At the ML-HSE06 level, Cu3GdNb20O32 (P1) shows a predicted energy gap of 0.7 eV.

At the ML-HSE06 level, HgZn3Te4 (I-42m, tetragonal) shows a predicted energy gap of 1.6 eV.

According to ML-HSE06, SmInS3 (Pmc21, orthorhombic) (remark: 4f levels left out) has a predicted energy gap of 2.2 eV.

According to ML-HSE06, La5Ti4OsO18 (R3) has a predicted energy gap of 2.3 eV.

At the ML-HSE06 level, AuYRhGe2 (C2/m) shows a predicted energy gap of 0.0 eV.

According to ML-HSE06, CdIn3O5F (I212121) has a predicted energy gap of 2.1 eV.

According to ML-HSE06, Na3La10Ge2Bi5 (P-421m, tetragonal) has a predicted energy gap of 0.0 eV.

According to ML-HSE06, Rb5Fe5Bi3Sb2O15 (Cmcm, orthorhombic) has a predicted energy gap of 2.3 eV.

At the ML-HSE06 level, Ba2BeZnP4O14 (P-1, triclinic) shows a predicted energy gap of 7.0 eV.

At the ML-G0W0 with spin-orbit coupling level, Sr2LaSb3O11 (Pn-3) shows a predicted energy gap of 4.2 eV.

At the ML-HSE06 level, SHg2O4 (C2/m) shows a predicted energy gap of 3.1 eV.

According to ML-HSE06, CaTaAsO6 (Pna21, orthorhombic) has a predicted energy gap of 4.6 eV.

At the ML-DD-r2SCANH level, ZnAlB3O7 (Cmme) shows a predicted energy gap of 8.5 eV.

According to ML-HSE06, Na2BeTe2 (Cmc21, orthorhombic) has a predicted energy gap of 2.8 eV.

According to ML-HSE06, TiMnCoNiSb2 (R3m, rhombohedral) has a predicted energy gap of 0.0 eV.

According to ML-HSE06, Na6Cu6Ge3Se8S4 (Imm2) has a predicted energy gap of 1.7 eV.

At the ML-HSE06 level, LiTi4CoPt2Au4 (Pm, monoclinic) shows a predicted energy gap of 0.0 eV.

At the ML-GW (G0W0@r2SCAN) level, NiPtSe2 (P21/c, monoclinic) shows a predicted energy gap of 0.5 eV.

According to ML-HSEsol, LiAl3SnSb2 (Imm2, orthorhombic) has a predicted energy gap of 1.1 eV.

According to ML-G0W0 with spin-orbit coupling, Ca2CdPbZr2Fe2O12 (P42, tetragonal) has a predicted energy gap of 2.8 eV.

According to ML-HSE06, AgMnIn2Se4 (P2/m, monoclinic) has a predicted energy gap of 0.0 eV.

At the ML-HSE06 level, Ba8SrMg3W4O24 (P-1, triclinic) shows a predicted energy gap of 4.3 eV.

At the ML-DD-r2SCANH with spin-orbit coupling level, Rb3KRe2N6 (P-42m, tetragonal) shows a predicted energy gap of 3.2 eV.

According to ML-HSE06, C13H11ClF2N2Br3 (P-1, triclinic) has a predicted energy gap of 3.2 eV.

According to ML-HSE06, ZnReN3 (R3c, rhombohedral) has a predicted energy gap of 1.6 eV.

At the ML-HSE06 level, Ca2PN3 (P-3m1) shows a predicted energy gap of 3.2 eV.

According to ML-DD-r2SCANH, BeCO3 (R-3c) has a predicted energy gap of 9.4 eV.

At the ML-HSE06 level, CoSc6AlO12 (R-3, rhombohedral) shows a predicted energy gap of 4.5 eV.

At the ML-HSE06 level, Li22H26N4O4 (P-1) shows a predicted energy gap of 5.5 eV.

According to ML-HSE06, K3BaZrTe4I (P21/c) has a predicted energy gap of 2.0 eV.

According to ML-GW (G0W0@HSE06), HgSiSbP (I212121) has a predicted energy gap of 0.5 eV.

At the ML-HSE06 level, Cu3Zn(V2O7)2 (Pmn21, orthorhombic) shows a predicted energy gap of 3.5 eV.